A fitted model's guesses for real and hypothetical materials

Formula, Space group, System, Theory, Remark, Result
"amorphous Co–Ta–B alloy (54 at.% Co, 13 at.% Ta and 33 at.% B)", -, -, ML-DFT-r2SCAN, a learned potential made the glass, mean coordination 11.7
Zr2PdAl2, P4/mbm, -, ML-DFT-r2SCAN, -, Fermi velocity vF (rms) 3.07 ×10⁵ m/s
RbInPu2Cl8, R3m, -, ML-r2SCAN+rVV10 shifted to the HSE06 gap, -, zero-frequency electronic birefringence Δn(0) 0.039
BaInNb2N5, P6_3/mmc, "(0001)-oriented surface, from the bulk band edges", ML-DFT-r2SCAN, -, electron affinity (EA) 2.09 eV